Task: estimate the ML-DFT-r2SCAN result for the Pb3Ir/a-HfSiO4 interface (remark: a learned potential made the glass).
Answer: unrelaxed W_sep 0.19 J m⁻²

Task: estimate the ML-r²SCAN+rVV10 result for rhombohedral La8P3Ge5 [R-3m].
Answer: plasma frequency ωp 2.15 eV

Task: estimate the ML-DFT-r2SCAN result for Zr solute in Ti at 900 K.
Answer: free energy of grain boundary segregation -0.16 eV

Q: What does ML-DFT-HSE06 give for rhombohedral Ba2Sb2O2Te3 [R3]?
A: The optical dielectric constant is 11.2.

Q: What does ML-DFT-r2SCAN give for monoclinic VPd6In intermetallic [C2/m]?
A: The E_form is -0.35 eV per atom.

Q: What does ML-r²SCAN with HSE06 band edges give for the Cl_O defect in rhombohedral indium gallium oxide (InGaO3) [R-3] (remark: further charges may be stable)?
A: The ε(0/-) − Ev is 3.75 eV.

Task: estimate the ML-r²SCAN+U and HSE06 result for monoclinic sodium iron oxide (Na4FeO3) [Cc].
Answer: optical dielectric constant 2.93

Task: estimate the ML-r²SCAN with hybrid band edges result for the a-Hf0.7Si0.3O1.71N0.19/WS2 monolayer interface (remark: a learned potential made the glass; this method failed a lab check).
Answer: conduction-edge offset (barrier for electrons) 1.85 eV